Surrogate-model predictions

We ran ML-estimated r²SCAN+rVV10 on Ta5Ge3(101)/SrCu2O2(100) (remark: this method failed a lab check: work of separation) and found that its W_sep is 2.17 J/m2.
We ran ML-estimated r²SCAN+rVV10 on V3S(110)/Nb2B3(010) and found that its W_sep is 4.75 J/m2.
When Pm-3m PdCu3(100) on F-43m AlSb(110) is calculated with ML-estimated r²SCAN+rVV10 (remark: this method failed a lab check: work of separation), the W_sep is 2.11 J/m2.
We ran ML-estimated r²SCAN+rVV10 on Pm-3m Ni3Si(110) on P63/mmc BaAgSb(10-10) (remark: this method failed a lab check: work of separation) and found that its W_sep is 1.8 J/m2.
When Na(100)/RbCl(100) is calculated with ML-estimated r²SCAN+rVV10 (remark: this method failed a lab check: work of separation), the W_sep is 0.13 J/m2.
We ran ML-estimated r²SCAN+rVV10 on Fe(110)/Au(111) and found that its W_sep is 3.32 J/m2.
We ran ML-estimated r²SCAN+rVV10 on Ta-terminated ε-Fe2N-type Ta2N(0001) covered by Mg(0001) (remark: this method has passed no lab check, and failed one on pairs that react) and found that its W_sep is 3.09 J/m2.
When cubic TaN(100)/KLaS2(10-14) is calculated with ML-estimated r²SCAN+rVV10 (remark: this method failed a lab check: work of separation), the W_sep is 0.78 J/m2.